Approximate values from a learned model for possibly hypothetical materials

amorphous Ni75Ti15Sc10 by ML-r2SCAN (remark: a learned potential made the glass) -> formation energy -0.25 eV per atom
Na2MgHfNb2W3O18 in P3 by ML-r2SCAN -> ε(0) 24.4